Approximate values: calculated results with some random noise added.

The approximate r2SCAN+rVV10 with HSE06 band edges number for the band offset CBM(film) − CBM(substrate) of P42/mnm SnO2(100) on Cmc21 Rb2Se3(110) is -1.52 eV.
Our approximate HSE estimate of the E<sub>bind</sub> for (Sn<sub>Hf</sub>-V<sub>O</sub>)<sup>2-</sup> from Sn<sub>Hf</sub><sup>2-</sup> + V<sub>O</sub><sup>0</sup> (energy cost of separating the pair) for Sn on Hf's site next to a vacancy of O in monoclinic HfO2 (P21/c) is about 1.0 eV.
For Te in place of Sb at the interface of InAs on GaSb(001) (1.33×10¹⁴ per cm²), we find the approximate HSE ΔE vs. main interface site (Sb site, 3rd atomic layer of GaSb) to be 0.18 eV.
With the approximate HSE functional, the E<sub>bind</sub> for E<sub>F</sub> = E<sub>v</sub> + E<sub>g</sub>/2 (energy cost of separating the pair) for a B atom occupying a C lattice site paired with a N atom occupying a C lattice site (B<sub>C</sub>–N<sub>C</sub>) in zincblende SiC works out to 0.4 eV.
For the transition level ε(0/3−) measured from the VBM of a vacancy of Si next to interstitial H in HfSiO4 (I41/amd) (remark: the host may rearrange around v_Si–H_i(0)), approximate PBE0 yields about 2.8 eV.
Our approximate r²SCAN estimate of the transition level ε(2−/3−) measured from the VBM for W on Mo's site next to a vacancy of Mo in 2H-MoS2 (P63/mmc) (remark: W_Mo–v_Mo(-3) may not be converged) is 0.6 eV.
Here the solute–vacancy pair binding energy (negative = repulsive) for diffusion of Ir-site Pd via Ir vacancies in Ir is given by approximate r²SCAN as 0.1 eV.
With exchange and correlation described by approximate r²SCAN, the E<sub>bind</sub> for (F<sub>O</sub>-O<sub>i</sub>)<sup>3-</sup> from F<sub>O</sub><sup>-</sup> + O<sub>i</sub><sup>2-</sup> (energy cost of separating the pair) for F on O's site next to interstitial O in HfO2 (Pca21) (remark: the host may rearrange around F_O–O_i(-3)) is about 1.1 eV.
We report the approximate HSE transition level ε(+/0) measured from the VBM for Hf on Si's site next to Mg on Si's site in beta-Si3N4 (P63/m) (remark: the host may rearrange around Hf_Si–Mg_Si(+1)) as about 0.53 eV.
The short answer is that the approximate r²SCAN maximum E<sub>saddle</sub> among steps that move the dopant for diffusion of Y-site Mg via Y vacancies in bixbyite Y<sub>2</sub>O<sub>3</sub> (Ia-3, 4- charge state) (remark: The guest and the vacancy have formal charges of one sign, so they may repel, and be kept together only by the definition) is 2.03 eV.
Modelling an Y atom occupying an Al lattice site paired with the O vacancy (Y<sub>Al</sub>–V<sub>O</sub>) in α-Al<sub>2</sub>O<sub>3</sub> with approximate HSE, one finds that the E<sub>bind</sub> for neutral defects (energy cost of separating the pair) is about 0.93 eV.
The 3D migration barrier for Cr interstitial migration in zincblende ZnS (F-43m, 1+ charge state, unpaired electrons: 5), according to approximate r²SCAN, is about 0.7 eV.
